Estimated by a model fitted to DFT

{"compound": "α-Al(111)/cubic PdCu3(110)", "method": "estimated r²SCAN+rVV10", "work of separation [J/m²]": 3.4}
{"compound": "cubic Rb3AuO(110)/cubic AlAs(100)", "method": "estimated r²SCAN+rVV10", "work of separation [J/m²]": 0.7}
{"compound": "fcc Rh(111)/orthorhombic InS(010)", "method": "estimated r²SCAN+rVV10", "remark": "this method failed a lab check: work of separation", "work of separation [J/m²]": 2.6}
{"compound": "cubic LaPd3(110)/cubic Cs2TeCl6(110)", "method": "estimated r²SCAN+rVV10", "remark": "this method failed a lab check: work of separation", "work of separation [J/m²]": 1.7}
{"compound": "Fm-3m TaN(100) on Pm-3m Sr3SnO(100)", "method": "estimated r²SCAN+rVV10", "work of separation [J/m²]": 1.6}
{"compound": "cubic TaC(100)/cubic InAs(100)", "method": "estimated r²SCAN+rVV10", "remark": "this method failed a lab check: work of separation", "work of separation [J/m²]": 1.2}
{"compound": "cubic BaNbO3(110)/monoclinic ZrTe3(001)", "method": "estimated r²SCAN+rVV10", "work of separation [J/m²]": 0.8}
{"compound": "Cmc21 Bi2GeO5(100) on P42/nmc ZrO2(100)", "method": "estimated r²SCAN+rVV10", "work of separation [J/m²]": 1.8}
{"compound": "Au(001) coating on C-terminated Ti3AlC(111) (antiperovskite structure)", "method": "estimated r²SCAN+rVV10", "remark": "this method has passed no lab check, and failed one on pairs that react", "work of separation [J/m²]": 3}
{"compound": "cubic RbBr(110)/cubic GaSb(110)", "method": "estimated r²SCAN+rVV10", "work of separation [J/m²]": 0.2}
{"compound": "Sr(111) coating on ZrO2-terminated BaZrO3(001) (cubic perovskite structure)", "method": "estimated r²SCAN+rVV10", "remark": "this method failed a lab check: a work of adhesion's change between two substrates", "work of separation [J/m²]": 1.2}
{"compound": "Pm-3m TbMg(100) on Cmcm Hf3AlN(021)", "method": "estimated r²SCAN+rVV10", "work of separation [J/m²]": 2.8}
{"compound": "Pm-3m RbAu(100) on Fd-3m MgAl2O4(100)", "method": "estimated r²SCAN+rVV10", "work of separation [J/m²]": 1.6}
{"compound": "TaN(10-10) (P-62m)/L21 Co2FeAl(111)", "method": "estimated r²SCAN+rVV10", "work of separation [J/m²]": 3.9}
{"compound": "Pnma CaSnO3(010) on P4mm PbTiO3(100)", "method": "estimated r²SCAN+rVV10", "work of separation [J/m²]": 2.8}
{"compound": "cubic ScPtSb(110)/monoclinic ZrSe3(001)", "method": "estimated r²SCAN+rVV10", "work of separation [J/m²]": 1}
{"compound": "cubic NbO(100)/tetragonal BaTiO3(110)", "method": "estimated r²SCAN+rVV10", "remark": "this method failed a lab check: work of separation", "work of separation [J/m²]": 1.8}
{"compound": "hexagonal Hf5Al3N(10-11)/orthorhombic InS(010)", "method": "estimated r²SCAN+rVV10", "remark": "this method failed a lab check: work of separation", "work of separation [J/m²]": 2.6}
{"compound": "Cu(001) on ZrO2(110) (polar orthorhombic hafnia structure)", "method": "estimated r²SCAN+rVV10", "remark": "this method failed a lab check: a work of adhesion's change between two substrates", "work of separation [J/m²]": 1.5}
{"compound": "orthorhombic CaTi2O4(001)/cubic FeNi3(100)", "method": "estimated r²SCAN+rVV10", "work of separation [J/m²]": 2.6}
{"compound": "monoclinic GdNbO4(110)/rhombohedral CdCl2(0001)", "method": "estimated r²SCAN+rVV10", "work of separation [J/m²]": 0.4}
{"compound": "cubic LuNiSb(110)/monoclinic BaBiO3(010)", "method": "estimated r²SCAN+rVV10", "work of separation [J/m²]": 3}
{"compound": "cubic Ir(100)/bcc Mo(100)", "method": "estimated r²SCAN+rVV10", "work of separation [J/m²]": 6}
{"compound": "rhombohedral As(0001)/cubic Pd3Sn(111)", "method": "estimated r²SCAN+rVV10", "work of separation [J/m²]": 1.3}